Machine-learning estimates, not calculations

At the ML-HSE06 level, Mg on C's site next to vanadium (V, which isn't a vacancy) on Si's site in 4H-SiC (P63mc) shows a pair binding energy for neutral defects (positive if bound) of 1.84 eV.